# ML estimates for real and hypothetical materials

With ML-r2SCAN+rVV10, we obtain for CrPdTe6 (P-1, No. 2) a predicted band gap of 0.00 eV.